Estimates, from a fitted model

Table. ML-estimated fundamental gap [eV].
B3 Ge1 S11 Sm3 2.55
CaAgSF 2.84
Fe1 O6 Os1 Sr2 1.14
P3Pb5ClO9 3.58
Rb2Ge3 1.01
KAsS2 2.23
Cl1 Er4 Mn5 O16 Sb1 1.87
B2 Mg1 Se4 2.85
KTb0.9Sc0.1S2 3.60
Ca0.97Sr0.03PtSiO5 (P21/c) 2.63
Ag2 Na1 S4 Ta1 2.56
Ge2 K2 Se6 Zn1 2.17
Li1.41Cu0.59ZnSnS4 2.02
Zn6O5Cl1.3Br0.7 3.73
Ag3SBr0.78I0.22 1.07
K3 P1 S11 Ta2 2.27
Mn3 Na3 O16 P4 (P-1) 2.03
Co1 Ga2 Se4 (I-4) 2.01
Cu1 Mn3 O7 (R-3) 1.16
Ag2 Cd1 I4 3.06
Al4GeO4 2.95
In4 O7 Pb1 3.03
Ag0.9Li0.1Se2Y 1.85
Gd2 Na2 Sb2 Se9 1.24
Cd0.27Hg0.73Te 0.15
Pb0.97Sr0.03TiO3 3.63
CsHf0.36Mo1.64O6 3.27
Ca1 S2 Se1 Ti1 0.66
Ir2 Mg1 O7 Sr2 0.31
Cs3Sb1.18Bi0.82Br9 2.39
Bi4Si3O11.64S0.36 4.13
Mg0.7Fe0.3F2 5.10